Properties predicted by machine learning.

Ca2Ga3Al4Si [P-4m2]; ML-r²SCAN; predicted band gap 0.00 eV
Ti5NbZn3Fe2 [P-62m]; ML-r²SCAN; shear modulus 50 GPa
Im-3m Fe(110) deposited on I-42d ZnCN2(110); ML-r2SCAN+rVV10 with HSE06 band edges (remark: this method failed a lab check); electron barrier 2.44 eV
amorphous N72Zr28 oxide; ML-r2SCAN+rVV10 (remark: a learned potential made the glass); density 3.87 g/cm³
TaFeGa [Pnma], Fe migration by the vacancy mechanism, path: the easiest; ML-r2SCAN on a learned potential's paths; migration barrier 1.77 eV
AlAs [F-43m], P at the Al position; ML-r2SCAN with HSE06 band edges (remark: further charges may be stable); transition level above valence band (+1/0) 1.25 eV
YRh3Ga2 [P6/mmm], (11-21) facet; ML-RPBE; adsorption energy of H by RPBE -0.59 eV
SnNF [P4/nmm]; ML-r2SCAN+rVV10; predicted band gap 1.20 eV